Estimated by a model fitted to DFT

At the ML-predicted HSE06 level, Mo at a site normally held by In as a nearest neighbour of the H_i defect in bixbyite In2O3 shows an energy lowering upon pairing, Mo_In(+1) + H_i(+1) → Mo_In–H_i(+2) of -0.3 eV.
According to surrogate r2SCAN, the Ta interstitial with charge 0 in ZnSe (zinc-blende) has a long-range migration barrier of 1.22 eV.
At the estimated r2SCAN level, the +1 state of interstitially diffusing Mn in GaSb (space group F-43m) (zinc-blende) shows a migration enthalpy of 0.41 eV.
According to ML-predicted HSE06, the 1NN complex of a single Cd vacancy with the Fe-on-Cd substitution in zinc-blende CdTe has a binding energy evaluated at mid-gap of -0.01 eV.
According to ML-predicted HSE06, an empty Zr lattice site next to a single F interstitial in HfZrO4 (space group Pc) (an ordered alloy) (remark: shallow levels aren't counted) has a CBM-referenced depth of ε(-1/-3) of 3.64 eV.
At the ML-estimated HSE06 level, the nearest-neighbour pair of the Mn-on-Zr substitution and a vacancy on the Si sublattice in ZrSiO4 (space group I41/amd) shows a complex binding energy, Mn_Zr(0) + v_Si(-1) → Mn_Zr–v_Si(-1) of 0.94 eV.
According to surrogate r2SCAN, the interstitial C atom in the +2 charge state in Ge (space group Fd-3m) (diamond-cubic) has a migration energy of 0.65 eV.
At the surrogate HSE06 level, the O_P substitutional defect paired with substitutional Lu on the Ga site at nearest-neighbour distance in zinc-blende GaP shows a binding energy (positive if they attract) (Fermi level at the valence band's top) of 0.88 eV.
According to surrogate HSE06, a nitrogen atom at an interstitial site beside a fluorine interstitial in silicon has a binding energy (positive if they attract) (between neutral defects) of 2.43 eV.
At the ML-predicted HSE06 level, mobile interstitial Fe [+3] in GeO2 (space group P42/mnm) (rutile) shows a diffusion barrier of 0.76 eV.
According to ML-estimated HSE06, substitutional S on the O sublattice next to a F atom at an interstitial site in wurtzite ZnO (space group P63mc) has a binding energy, neutral complex from neutral partners of 0.41 eV.
According to ML-r2SCAN, Te_i in the +1 charge state in C (space group Fd-3m) (diamond-cubic) has a diffusion barrier of 5.99 eV.
According to surrogate HSE06 hybrid DFT, a vanadium interstitial paired with In substituting for Al in theta-Al2O3 has an Eb for n-type limit, EF = Ec (positive = bound) of 0.79 eV.
At the ML-HSE06 level, the nearest-neighbour pair of the Sc-on-B substitution and the B vacancy in h-BN (remark: shallow levels aren't counted) shows a transition level below conduction band (-1/-2) of 1.93 eV.
According to surrogate HSE06, As on N's site next to Zr on Al's site in wurtzite AlN has a Fermi-level-dependent binding energy at the conduction band's bottom of 0.69 eV.
According to ML-predicted r2SCAN, the interstitial Ta atom, q = +4 in monoclinic ZrO2 has an activation energy for migration of 2.3 eV.
According to surrogate HSE06, a N_i interstitial beside an extra, interstitial K atom in ZnTe (space group F-43m) has a charge-conserving binding energy for K_i(+1) + N_i(0) → K_i–N_i(+1) of 0.32 eV.
At the surrogate HSE06 level, substitutional Zn on the Ga site with Ge on the Ga sublattice as its nearest neighbour in beta-Ga2O3 (space group C2/m) shows a neutral complex dissociation energy of 3.72 eV.
According to estimated HSE06, an empty O lattice site in the first coordination shell of the Cu-on-Hf substitution in baddeleyite-type HfO2 has a neutral-state association energy of 6.97 eV.
According to surrogate HSE06, the nearest-neighbour configuration of the Mg-on-Ti substitution and Fe occupying one Ti site in tetragonal SrTiO3 (remark: shallow levels aren't counted) has a location of ε(-1/-3) above the valence band edge of 1 eV.
According to surrogate HSE06, a nearest-neighbor pair of a F atom at an interstitial site and a Be_Ca substitution in CaF2 (space group Fm-3m) has an association energy for Be_Ca(+1) + F_i(0) → Be_Ca–F_i(+1) of 1.12 eV.
At the surrogate HSE06 level, Ge on In's site next to interstitial Li in CuAu-type InGaAs2 (an ordered alloy) shows a binding energy in the neutral charge state of -0.37 eV.
At the ML-predicted HSE06 level, the nearest-neighbour configuration of C substituting for Y and Sr at a site normally held by Y in bixbyite Y2O3 (remark: shallow levels aren't counted) shows a transition level below conduction band (-4/-5) of 0.03 eV.
At the ML-HSE06 level, P on In's site next to P on Zn's site in InGaZnO4 (space group P2/m) (an ordered alloy) shows a binding energy associated with P_In(+2) + P_Zn(+1) → P_In–P_Zn(+3) of 0.17 eV.